Estimates from a network trained on simulations for materials that may not exist (not simulated directly)

ML-r²SCAN gives Pd8SiSb2 in Immm an estimated Eg (with SOC) of 0.00 eV.

ML-r²SCAN gives TlCd(CO2)3 in R3, No. 146 a D_calc of 4.64 g/cc.

ML-r2SCAN+rVV10 with HSE06 band edges gives the O_P defect in MnP15 in P-1, No. 2 (in the growth that favours it most) (remark: further charges may be stable) a defect formation energy of the +1 charge state for EF at the valence band edge of 1.32 eV.

ML-r2SCAN+rVV10 gives a Co(0001) coating on Sr-terminated SrZrO3(101) (orthorhombic perovskite structure) an interfacial spacing d of 2.47 Å.

ML-r²SCAN gives V6Mo2Mn in C2/m, No. 12 a D(EF) of 0.92 per eV per atom.

ML-r2SCAN+rVV10 predicts that BiSbS3(101) in Pnma, No. 62 has an estimated surface band gap of 1.20 eV.

ML-r²SCAN predicts that GeFeSi in P-62m has a second-order elastic constant C13 of 77 GPa.

ML-r²SCAN predicts that Cd6Hg9Bi5 in P4_2/m, No. 84 has an Im ε_inter at ħω = 1.5 eV of 41.2.

ML-r2SCAN+rVV10 gives CaLa4As5 in Immm, No. 71 an intensity reflection coefficient at 633 nm of 27.9 %.

ML-r²SCAN gives La6Sc2Al in Immm, No. 71 an inverse volume compressibility of 31 GPa.

ML-r²SCAN predicts that W2CuSn2 in P4/mbm, No. 127 has an unscreened plasma energy of the conduction electrons of 3.14 eV.

ML-r²SCAN predicts that CaFe4Pt2 in P42/mnm has a second-order elastic constant C66 of 57.0 GPa.

ML-r2SCAN+rVV10 gives Ca3Se2S in P-3m1, No. 164 a rate of change of the band gap with pressure of -44 meV/GPa.

ML-r²SCAN predicts that CuAu3Al in C2/m, No. 12 has a small-sphere absorption in water over the 400–700 nm range of 22.5 μm²/μm³.

ML-r²SCAN predicts that NaTl3Ce2O6 in C2/m, No. 12 has a r²SCAN bandgap excluding SOC of 1.47 eV.

ML-r2SCAN+rVV10 shifted to the HSE06 gap predicts that Cs2Sr8Y2As9P in Amm2, No. 38 has an index of refraction at 589 nm of 3.31.